Within ML-r2SCAN+rVV10, amorphous Ba60Ge40 oxide (remark: a learned potential made the glass) is found to have a Young's modulus of 45.5 GPa.
Within ML-DFT-r2SCAN, amorphous Fe57Co19Ni15P9 (remark: a learned potential made the glass; the modulus is about 15% above a fully relaxed glass's) is found to have a Young's modulus of 144 GPa.
amorphous La–Si–Y–O–N (17.3 at.% La, 13 at.% Si, 9 at.% Y, 51 at.% O and 9.7 at.% N) was studied in ML-r2SCAN+rVV10 (remark: a learned potential made the glass), where its Young's modulus equals 89 GPa.
Within ML-DFT-r2SCAN, amorphous Co37B53Y10 (remark: a learned potential made the glass; the modulus is about 15% above a fully relaxed glass's) is found to have a Young's modulus of 195 GPa.
Within ML-DFT-r2SCAN, amorphous Ca69Si15Ta16 (remark: a learned potential made the glass; the modulus is about 15% above a fully relaxed glass's) is found to have a Young's modulus of 26.5 GPa.
amorphous TaTiZr (atomic ratio Ta:Ti:Zr = 73:22:5) was studied in ML-DFT-r2SCAN (remark: a learned potential made the glass; the modulus is about 15% above a fully relaxed glass's), where its Young's modulus equals 115 GPa.
Within ML-r2SCAN+rVV10, amorphous Cu51Zr49 oxide (remark: a learned potential made the glass) is found to have a Young's modulus of 112 GPa.
amorphous CrTi (atomic ratio Cr:Ti = 98:2, 2.289 g/cm3) was studied in ML-r2SCAN+rVV10 (remark: a learned potential made the glass), where its Young's modulus equals 144 GPa.